{"compound": "Li2Hf3N4", "space_group": "P63/mmc", "method": "ML-PBEsol", "elastic modulus [GPa]": 319}
{"compound": "Sr3Y4B30C6", "space_group": "R3", "system": "at 300 K", "method": "ML-r²SCAN", "coherence contribution to lattice thermal conductivity in percent": 2.4}